Machine-learning estimates, not calculations

{"compound": "monoclinic O₂Zr", "space_group": "P2₁/c, monoclinic", "system": "Nb diffusing interstitially, charge state +5", "method": "ML-DFT (r2SCAN)", "migration barrier [eV]": 2.21}